Machine-learning estimates, not calculations

{"compound": "zincblende SiC", "system": "complex of C-site Pt and C-site Se", "method": "surrogate hybrid DFT (HSE06)", "remark": "shallow levels aren't counted", "trap level Et − Ev (3+/2+) [eV]": 0.53}
{"compound": "orthorhombic Hf1 O2", "space_group": "No. 29", "system": "complex of Hf-site Li and a F interstitial defect", "method": "ML-predicted hybrid DFT (HSE06)", "E_bind for Li(Hf)′ + Fᵢ× → (Li(Hf)–Fᵢ)′ (> 0 is attractive) [eV]": 1.7}
{"compound": "Ga1 N1", "system": "complex of N-site S and a Be interstitial defect", "method": "estimated hybrid DFT (HSE06)", "remark": "shallow levels aren't counted", "trap level Et − Ev (3+/+) [eV]": 2.82}
{"compound": "diamond cubic Si", "space_group": "Fd-3m", "system": "interstitial Cl next to interstitial Cr", "method": "ML-predicted hybrid DFT (HSE06)", "E_bind for EF at the VBM (> 0 is attractive) [eV]": 0.14}